A fitted model's guesses for known or invented materials (not simulated directly).

Pd8Au3(112) (space group C2/m, no. 12) | ML-RPBE | RPBE adsorption energy of OOH: 4.03 eV
ZrIr2Ni2 (space group Cmmm), (010) surface | ML-RPBE | adsorption energy of atomic hydrogen at the GGA-RPBE level: -0.53 eV
Li2La2Si3 (space group Cmcm), (130) surface | ML-BEEF-vdW, on RPBE's structures | E_ads(H) from BEEF-vdW: -0.57 eV
Ti3VC2(0001) (space group P63/mmc, no. 194) | ML-RPBE | RPBE adsorption energy of OH: -2.48 eV